Approximate values: calculated results with some random noise added.

Method: approximate r²SCAN+rVV10; property: ideal work of separation (W_sep); structure: Fd-3m LaRh2(100) on P-421c Pd4S(100); value: 3.70 J/m2.
Property: work of separation with slabs frozen at the interface geometry; system: the a-Al₂O₃–crystalline TaW interface, with 7 interfacial O atoms per nm² (remark: a learned potential made the glass); approximate r2SCAN meta-GGA value: 1.35 J/m2.
In the case of Al with Au in solid solution (750 K), the grain boundary segregation free energy from approximate r2SCAN meta-GGA is -0.3 eV.
Density functional theory with approximate r2SCAN meta-GGA puts the energy barrier for migration along [0 1 0] for S migration by the vacancy mechanism in Ga2O3 (C2/m, β-phase, on O's site, paired with a vacancy of O, charge +2) at about 2.27 eV.
With exchange and correlation described by approximate HSE06 + SOC, the electron barrier from the first layer into the second layer for InAs0.1875P0.8125/In0.625Al0.375As on InP(001) is about 0.36 eV.
Approximate r2SCAN meta-GGA puts the lowest obtained energy ΔE_min at 5.45 Å defect spacing and charge 0, measured from the closest-pair configuration for the (Bi_Si + Ga_Si) complex in Si at 0.4 eV.
Question: For S in Rh at 850 K, what is the solute segregation energy at the strongest trapping site in approximate r2SCAN meta-GGA? Answer: about -1.99 eV.
The approximate HSE06 + SOC electron barrier from the first layer into the second layer for the Al₀.₆₈₇₅Ga₀.₃₁₂₅P/GaAs heterojunction, pseudomorphic on AlAs₀.₄₃₇₅P₀.₅₆₂₅(001) is about 0.27 eV.
Using approximate r²SCAN with HSE06 band edges, we find that the n-type Schottky barrier height for a film of HfN on GaAs(001) (remark: this method failed a lab check: a barrier's change between two contacts on one III–V crystal; this method failed a lab check: a barrier's change between two nitrides or other such compounds on Si or Ge) is about 0.96 eV.
Turning to Cmcm ScGe2(010) on P42/mnm GeO2(100) (remark: this method failed a lab check: a barrier's change between two metals on one substrate), the approximate r²SCAN+rVV10 with HSE06 band edges n-type Schottky barrier height amounts to about 0.19 eV.
For monolayer GeBi₂Te₄ stacked on monolayer BiTeI, we find the approximate r²SCAN+rVV10 with HSE06 band edges electron barrier from the bottom layer into the top layer to be 0.08 eV.
We consider monoclinic Y₂MoO₆(010) on a sulvanite-type Cu₃VSe₄(110) substrate, for which the approximate r²SCAN+rVV10 ideal work of separation (W_sep) is 0.64 J/m2.
